Rough figures, taken from calculations and perturbed at random.

Question: For the S-segregated Σ5(210) boundary in Cu (interstitial position 1), what is the energy of segregation per defect in approximate r2SCAN (Ansatz, on a learned potential's structure, grain ang: 16, mesh ang: 48, relaxed ang: 11)? Answer: about -1.2 eV.
If approximate HSE06 with spin–orbit coupling is used for the AlP/Al0.5Ga0.5As0.5P0.5 interface, strained to GaP (001), the resulting CBO (Al0.5Ga0.5As0.5P0.5 relative to AlP) is about 0.34 eV.
With the approximate r2SCAN+rVV10 with HSE06 band edges functional, the hole injection barrier for 1L HfSe2/PdBi2 (remark: this method failed a lab check: a barrier's change between two contacts, against spectra) works out to about 1.0 eV.
As for the C-Cl pair (CO–ClO) in monoclinic zirconia (#14) (remark: a level of C_O–Cl_O may be missing), the binding energy E_b (neutral defects, isolated defects minus complex) with approximate HSE06 comes out at about 2.62 eV.
The approximate HSE06 value of the binding energy E_b ((C_O–Hf_Zr)^{+3} formed from C_O^{+3} + Hf_Zr^{0}, isolated defects minus complex) for the C-Hf pair (CO–HfZr) in monoclinic zirconia is about -0.1 eV.
When Al on Ti's site next to N on O's site in anatase TiO2 (I41/amd) (remark: the host may rearrange around Al_Ti–N_O(0)) is treated with approximate HSE06, the binding energy E_b (neutral defects, isolated defects minus complex) is about 1.03 eV.
According to approximate PBE0, the (+2/+1) CTL above the VBM for the Cl-vacancy pair (ClO–VAl) in alpha-alumina (#167) (remark: Cl_O–v_Al(+2) can rearrange into a lower defect; Cl_O–v_Al can rearrange into a lower defect) equals 1.74 eV.
At the approximate HSE06 level, the binding energy E_b (neutral defects, isolated defects minus complex) for the N-vacancy pair (NO–VO) in hafnon (hafnium silicate) is about 0.93 eV.
For the Al-Ga pair (Al_Ga–Ga_i) in beta-gallium oxide, the approximate HSE06 binding energy E_b (E_F at the CBM, isolated defects minus complex) is -0.5 eV.
